| compound | symmetry | functional | result |
|---|---|---|---|
| Y<sub>8</sub>CSe<sub>3</sub>S<sub>3</sub> | R-3m | ML-r²SCAN+rVV10, quasi-harmonic to first order | mean linear thermal expansion at 300 K by r2SCAN 10.2 10⁻⁶/K |
| C4H4N6O7 | P-31m | ML-r²SCAN, quasi-harmonic to first order | mean linear thermal expansion at 300 K by r2SCAN 25.9 10⁻⁶/K |
| Ho<sub>3</sub>AlC<sub>4</sub> | Pm-3m | ML-DFT (r2SCAN) | mean linear thermal expansion at 300 K 8.6 ppm/K |
| Hf<sub>2</sub>Ta<sub>4</sub>Fe<sub>12</sub>B<sub>3</sub>Os<sub>6</sub> | R32 | ML-r²SCAN, quasi-harmonic to first order | mean linear thermal expansion at 300 K by r2SCAN 6.4 10⁻⁶/K |
| Ti3B2 | P4/mbm | ML-DFT (r2SCAN) | mean linear thermal expansion at 300 K 6.4 ppm/K |
| CuCd2GaSe4 | I-42m | ML-DFT (r2SCAN) | mean linear thermal expansion at 300 K 7.8 ppm/K |
| CsNb3O8 | P21/c | ML-r²SCAN, quasi-harmonic to first order | mean linear thermal expansion at 300 K by r2SCAN 9.6 10⁻⁶/K |
| AgCu2AlS4 | P-4m2 | ML-r²SCAN, quasi-harmonic to first order | mean linear thermal expansion at 300 K by r2SCAN 7.6 10⁻⁶/K |
| Ca<sub>23</sub>AgHf<sub>4</sub>O<sub>32</sub> | P2/m | ML-DFT (r2SCAN) | mean linear thermal expansion at 300 K 10.7 ppm/K |
| Ti<sub>2</sub>TcCo | Fm-3m | ML-r²SCAN, quasi-harmonic to first order | mean linear thermal expansion at 300 K by r2SCAN 7.0 10⁻⁶/K |
| InB | R-3m | ML-DFT (r2SCAN) | mean linear thermal expansion at 300 K 14.1 ppm/K |
| Mn<sub>3</sub>C | Pnma | ML-DFT (r2SCAN) | mean linear thermal expansion at 300 K 12.0 ppm/K |
| Fe<sub>3</sub>B<sub>4</sub> | Immm | ML-r²SCAN, quasi-harmonic to first order | mean linear thermal expansion at 300 K by r2SCAN 7.2 10⁻⁶/K |
| Zn<sub>8</sub>Se<sub>3</sub>S<sub>5</sub> | I-43m | ML-r²SCAN+rVV10, quasi-harmonic to first order | mean linear thermal expansion at 300 K by r2SCAN 6.9 10⁻⁶/K |
| Nb<sub>3</sub>C<sub>2</sub> | Fddd | ML-r²SCAN+rVV10, quasi-harmonic to first order | mean linear thermal expansion at 300 K by r2SCAN 4.5 10⁻⁶/K |
| In8NAs7 | F-43m | ML-DFT (r2SCAN) | mean linear thermal expansion at 300 K 5.7 ppm/K |
| MoO | P-6m2 | ML-DFT (r2SCAN) | mean linear thermal expansion at 300 K 6.3 ppm/K |
| LaMn<sub>2</sub>Ge<sub>2</sub> | I4/mmm | ML-DFT (r2SCAN) | mean linear thermal expansion at 300 K 12.9 ppm/K |
| NaLa2SbO6 | P21/c | ML-r²SCAN, quasi-harmonic to first order | mean linear thermal expansion at 300 K by r2SCAN 10.4 10⁻⁶/K |
| ScAlGa<sub>2</sub>S<sub>6</sub> | P3<sub>1</sub> | ML-r²SCAN, quasi-harmonic to first order | mean linear thermal expansion at 300 K by r2SCAN 8.6 10⁻⁶/K |
| Nd3O3(PO4) | C2/m | ML-DFT (r2SCAN) | mean linear thermal expansion at 300 K 6.4 ppm/K |
| Sr<sub>3</sub>Pd<sub>4</sub>Bi<sub>2</sub> | C2/m | ML-r²SCAN+rVV10, quasi-harmonic to first order | mean linear thermal expansion at 300 K by r2SCAN 15.2 10⁻⁶/K |
| Mg<sub>3</sub>Fe<sub>3</sub>NbSi<sub>2</sub>O<sub>14</sub> | P321 | ML-r²SCAN+U | mean linear thermal expansion at 300 K 3.6 ppm/K |
| Na<sub>8</sub>GeO<sub>3</sub>N<sub>2</sub> | P1 | ML-r²SCAN+U | mean linear thermal expansion at 300 K 24.3 ppm/K |